Surrogate-model predictions

[ML-DFT-HSE06] zinc-blende ZnS (space group F-43m), Lu on Zn's site next to Y on Zn's site: pairing energy (Lu_Zn⁺¹ + Y_Zn⁺¹ -> (Lu_Zn–Y_Zn)⁺², isolated defects minus complex) = -0.3 eV
[estimated DFT-HSE06] cuprite cuprous oxide, tantalum dopant on a copper site next to a zinc dopant on a copper site (Ta_Cu–Zn_Cu): pairing energy (Ta_Cu⁺¹ + Zn_Cu⁺¹ -> (Ta_Cu–Zn_Cu)⁺², isolated defects minus complex) = -0.03 eV
[ML-estimated DFT-HSE06] bixbyite indium oxide (space group Ia3̄), aluminum dopant on an indium site next to a phosphorus dopant on an oxygen site (Al_In–P_O): pairing energy (Al_In⁰ + P_O⁻¹ -> (Al_In–P_O)⁻¹, isolated defects minus complex) = 0.2 eV
[surrogate DFT-HSE06] silicon (Si), substitutional arsenic dopant next to sodium in an interstitial position (As_Si–Naᵢ) (remark: shallow levels aren't counted): E(0/+2) - E_VBM = 0.87 eV